Crystal, Method, ΔG_seg at grain boundaries [eV]
solid solution of carbon in nickel at a temperature of 700 K, ML-r2SCAN, -0.8
solid solution of molybdenum in aluminum at a temperature of 800 K, ML-r2SCAN, -0.3
solid solution of oxygen in rhodium at a temperature of 650 K, ML-r2SCAN, -1.2
solid solution of zinc in ruthenium at a temperature of 450 K, ML-r2SCAN, -0.5
solid solution of thallium in aluminum at a temperature of 550 K, ML-r2SCAN, -0.8
solid solution of tin in molybdenum at a temperature of 850 K, ML-r2SCAN, -0.9
Ti in Mo at 500 K, ML-r2SCAN, -0.1
solid solution of rhodium in titanium at a temperature of 550 K, ML-r2SCAN, -0.5